Surrogate-model predictions for known or invented materials (not calculations):

Crystal; Symmetry; Case; Theory; Remark; Result
Sr₅CaIr₄O₁₈; #7; substitutional Sc impurity at the Sr site; an ML model of the study of a defect (r²SCAN, against HSE06's band edges); further charges may be stable; defect formation energy (DFE) with E_F at the center of the band gap, under defect-favoring growth conditions 0.98 eV
SiSbAsP; #160; -; ML-r²SCAN+rVV10; -; shear modulus 18.7 GPa